Compound; Space group; Method; Remark; Highest optical phonon frequency at Γ [cm-1]
SrCa3TiIn3F24; P-1, No. 2; ML-PBEsol+U; without LO-TO splitting; 601
KLi2Be3B3S9; P21/c; ML-r2SCAN; without LO-TO splitting; 869
Li4Zn2P2S; Pmmm, No. 47; ML-r2SCAN; without LO-TO splitting; 443
CaInMoF6; P-31c, No. 163; ML-r2SCAN+U; without LO-TO splitting; 493
Nb2Zn5CN5; I-4m2; ML-r2SCAN; without LO-TO splitting; 994
Nd2MgIrO6; P21/c, No. 14; ML-r2SCAN; without LO-TO splitting; 678
BaSe3O9; P21, No. 4; ML-r2SCAN; without LO-TO splitting; 962
SrFeC2; Cmce; ML-r2SCAN; without LO-TO splitting; 1458